# Neural-network predictions for materials that may not exist (not first-principles results)

TiRu(110)/NaMgF$_{3}$(001) contact
functional: ML-r2SCAN+rVV10 with HSE06 band edges
remark: this method failed a lab check
n-type SBH: 2.63 eV

PtSe$_{2}$(0001)/tetragonal GeO$_{2}$(100) contact
functional: ML-r2SCAN+rVV10 with HSE06 band edges
remark: this method failed a lab check
n-type SBH: -0.07 eV

YB$_{2}$(11-20)/BaGeF$_{6}$(11-20) contact
functional: ML-r2SCAN+rVV10 with HSE06 band edges
remark: this method failed a lab check
n-type SBH: 1.09 eV

Ru(10-11)/SiC$_{2}$N$_{4}$(110) contact
functional: ML-r2SCAN+rVV10 with HSE06 band edges
remark: this method failed a lab check
n-type SBH: 3.05 eV

Pm-3m PrCd(111) on P21/c LaTaO4(001)
functional: ML-r2SCAN+rVV10 with HSE06 band edges
remark: this method failed a lab check; 4f levels left out
n-type SBH: 0.52 eV

Au(110)/As$_{2}$Te$_{3}$(100) contact
functional: ML-r2SCAN+rVV10 with HSE06 band edges
remark: this method failed a lab check
n-type SBH: 0.14 eV

Bi(01-12)/LaLuO$_{3}$(100) contact
functional: ML-r2SCAN+rVV10 with HSE06 band edges
remark: this method failed a lab check
n-type SBH: 3.53 eV

hexagonal Co(0001)/CaO(100) contact
functional: ML-r2SCAN+rVV10 with HSE06 band edges
remark: this method failed a lab check
n-type SBH: 2.45 eV

TiN(100)/SrS$_{2}$(112) contact
functional: ML-r2SCAN+rVV10 with HSE06 band edges
remark: this method failed a lab check
n-type SBH: 0.86 eV

TiAlN$_{2}$(001) [rock salt (100)]/AgInTe$_{2}$(001) contact
functional: ML-r2SCAN+rVV10 with HSE06 band edges
remark: this method failed a lab check
n-type SBH: 0.61 eV

P42/n Nb3Si(100) on F-43m AlSb(110)
functional: ML-r2SCAN+rVV10 with HSE06 band edges
remark: this method failed a lab check
n-type SBH: 0.94 eV

AuZn(100)/YN(100) contact
functional: ML-r2SCAN+rVV10 with HSE06 band edges
remark: this method failed a lab check
n-type SBH: -0.20 eV

Im-3m W(110) on Pbcn AlTaO4(010)
functional: ML-r2SCAN+rVV10 with HSE06 band edges
remark: this method failed a lab check
n-type SBH: 0.73 eV

P6/mmm LaZn5(10-10) on Pnma BiF3(010)
functional: ML-r2SCAN+rVV10 with HSE06 band edges
remark: this method failed a lab check
n-type SBH: 1.17 eV

Mo(111)/hexagonal BN(0001) contact
functional: ML-r2SCAN+rVV10 with HSE06 band edges
remark: this method failed a lab check
n-type SBH: 1.75 eV

NiAs(10-11)/tetragonal La$_{2}$O$_{2}$Se(101) contact, fit 4
functional: ML-r2SCAN+rVV10 with HSE06 band edges
remark: this method failed a lab check
n-type SBH: 2.02 eV